Estimates for ideal, clean interfaces

[surrogate r²SCAN+rVV10] aluminum(001)/M′-fergusonite-type yttrium tantalate (010) interface (remark: this method failed a lab check: a work of adhesion's change between two substrates): work of separation = 0.67 J/m²
[surrogate r²SCAN+rVV10] P63/mmc Os(10-10) on P4/mbm YB4(100): work of separation = 3.29 J/m²
[surrogate r²SCAN+rVV10] P213 PtAl(110) on top of P3121 aluminum arsenate (01-12) (remark: this method failed a lab check: work of separation): work of separation = 1.93 J/m²
[surrogate r²SCAN+rVV10] R-3m RbErO2(10-14) on top of F-43m lithium zinc nitride (110): work of separation = 1.13 J/m²
[surrogate r²SCAN+rVV10] P63/mcm Nb5N6(0001) on top of I4/mmm indium(101): work of separation = 1.84 J/m²
[surrogate r²SCAN+rVV10] Fm-3m gold(110) on top of P63/mcm Hf5Si3(10-11): work of separation = 3.84 J/m²
[surrogate r²SCAN+rVV10] P4/nmm HfSiS(001) on top of I4/mcm tribarium silicate (001) (remark: this method failed a lab check: work of separation): work of separation = 0.44 J/m²
[surrogate r²SCAN+rVV10] Pm-3m HfIr3(111) on top of Cmcm indium(I) iodide (010) (remark: this method failed a lab check: work of separation): work of separation = 1.71 J/m²
[surrogate r²SCAN+rVV10] Fm-3m platinum(110) on top of Pm-3m ZrRu(100): work of separation = 5.92 J/m²
[surrogate r²SCAN+rVV10] Fm-3m scandium monoselenide (100) on top of F-43m zinc telluride (100) (remark: this method failed a lab check: work of separation): work of separation = 0.52 J/m²
[surrogate r²SCAN+rVV10] P213 PdGa(111) on Pm-3m ThRh3(111): work of separation = 3.19 J/m²
[surrogate r²SCAN+rVV10] Pnnm nickel diantimonide (101) on top of Cmcm barium zinc oxysulfide (110) (remark: this method failed a lab check: work of separation): work of separation = 1.09 J/m²
[surrogate r²SCAN+rVV10] I4/mmm Sr2ZnN2(001) on top of I-42d zinc germanium phosphide (100): work of separation = 1.41 J/m²
[surrogate r²SCAN+rVV10] Im-3m tantalum(110) on top of R-3 Pd20Te7(01-12): work of separation = 4.05 J/m²
[surrogate r²SCAN+rVV10] P63/mmc nickel arsenide (10-10) on top of P-31m ditantalum nitride (10-10): work of separation = 2.91 J/m²
[surrogate r²SCAN+rVV10] Cmcm scandium monosilicide (010) on top of P42/mmc platinum(II) sulfide (112) (remark: this method failed a lab check: work of separation): work of separation = 2.91 J/m²